ML-r²SCAN+rVV10 with HSE06 band edges gives chromium(110)/germanium dioxide (100) (rutile structure) an electron injection barrier of 0.19 eV.
ML-r2SCAN gives the (201) surface plane of LiCa3Ga9Ag2Rh2 (space group P4/mbm) an E_vac − E_F of 3.70 eV.
ML-r2SCAN gives amorphous As30In6Se52Ga12 (remark: a learned potential made the glass) a static relative permittivity ε_r of 14.2.
ML-r2SCAN gives CeY11Co35GaB24 (space group Cm) a formation energy from the elements of -0.40 eV per atom.
ML-r2SCAN predicts that HfSn on an AlGaN2(10-10) substrate has an interface energy per unit area of -0.05 J m-2.
ML-r²SCAN+rVV10 gives a cubic triiron aluminide (111)/indium monoselenide (0001) (P63/mmc) junction (remark: this method failed a lab check) an interface separation energy of 1.69 J m-2.
ML-RPBE predicts that the (11-20) surface plane of Sc4Mg3In (space group R-3m) has a RPBE-calculated nitrogen adsorption energy ΔE_N* of -2.60 eV.
ML-r²SCAN+rVV10 predicts that Pnma CaSnO3(010) on P-3m1 Ti2O(01-11) (remark: this method failed a lab check) has an interface separation energy of 3.93 J m-2.
ML-r²SCAN+rVV10 with HSE06 band edges predicts that cubic xenon(111)/trigonal lanthanum oxysulfide (0001) has a VBO (film − the substrate) of -2.64 eV.
ML-r2SCAN predicts that pentavanadium trisilicide on a c-BN(001) substrate has an interface energy per unit area of 4.24 J m-2.
ML-r2SCAN predicts that AlTa3(PO4)6 (space group R3) has a conduction-band effective mass of 7.2 m0.
ML-r2SCAN predicts that the (210) surface of Nb3Ni (space group Pm-3n) has an E_vac − E_F of 4.05 eV.
ML-DD-RSH-CAM gives a Mg antisite on the Ga site in MgGa2C2 (space group P-3m1) (remark: further charges may be stable) a trap level E_t − E_v (0/−) of 0.02 eV.
ML-r2SCAN predicts that a crystalline NbTa electrode on amorphous zirconia (remark: a learned potential made the glass) has a work per unit area to separate the interface without relaxation of 3.52 J m-2.
ML-r²SCAN+rVV10 gives P4/mmm TiAl(110) on R-3c Ti2O3(0001) (remark: this method failed a lab check) an interface separation energy of 2.34 J m-2.
ML-r²SCAN with HSE06's shift predicts that melt-quenched amorphous Ta2O5-WO3-TiO2 (32.5 mol% TiO2 and 29.9 mol% Ta2O5, balance WO3) (remark: a learned potential made the glass; this method failed a lab check) has an estimated Tauc band gap of 4.13 eV.
ML-r²SCAN+rVV10 with HSE06 band edges predicts that cubic aluminum antimonide (111)B/orthorhombic beryllium silicon nitride (010) has a VBO (film − the substrate) of 2.66 eV.
ML-HSE06 predicts that CsNa2TlHgPbBr8 (space group P-1) has an estimated band-gap energy of 2.65 eV.
an ML model of a learned potential gives amorphous Si53Sc33Al14 oxynitride with 20% N a mass density (ρ) of 2.96 g/cc.
ML-r2SCAN predicts that BaCaB4O8 (space group P1) has a formation energy from the elements of -2.91 eV per atom.
ML-r2SCAN gives a-SiO2/a-HfO2 (oxide layer: 50% Ca + 50% Ti) (remark: a learned potential made the glass; this method failed a lab check; the HfO2 is largely crystalline) a ΔV_th of -0.442 V.
ML-r2SCAN gives FrOsF6 (space group R-3m) a formation energy from the elements of -2.41 eV per atom.
ML-PBEsol gives Ga8Pd (space group I4/mmm) an intrinsic resistivity at 300 K of 11.7 μΩ-cm.
ML-r2SCAN predicts that the (10-11) surface plane of Ti2Mo3Hf (space group P63/mmc) has a surface energy of 2.55 J m-2.
ML-r²SCAN+rVV10 with HSE06 band edges predicts that titanium aluminide (101)/lithium carbonate (001) (zabuyelite type) has an electron injection barrier of 2.87 eV.
ML-r²SCAN with HSE06's shift gives amorphous B49Si29Hf22 oxide (remark: a learned potential made the glass; this method failed a lab check) an estimated Tauc band gap of 6.41 eV.
ML-r²SCAN+rVV10 predicts that a two-layer PbF2 slab (remark: this method failed a lab check) has a separation work of 0.377 J m-2.
ML-r²SCAN+rVV10 with HSE06 band edges gives hexagonal yttrium disilicide (10-10)/rhombohedral strontium nitride iodide (11-20), lattice match 3 (remark: this method failed a lab check) an electron injection barrier of 1.32 eV.
ML-r2SCAN predicts that the (111) surface plane of Sc2Ir5P2 (space group P4/mmm) has an E_vac − E_F of 4.54 eV.
ML-r2SCAN gives a crystalline PdZn electrode on amorphous zirconia (remark: a learned potential made the glass; this method failed a lab check) a Φ_m,eff of 4.31 eV.
ML-HSE06 predicts that LaCoSO6 (space group P312) has an estimated band-gap energy of 4.35 eV.
ML-r2SCAN predicts that a-SiO2/a-HfO2 (oxide layer: 75% W + 25% Mo) (remark: a learned potential made the glass; this method failed a lab check; the HfO2 is largely crystalline) has a ΔV_th of -0.211 V.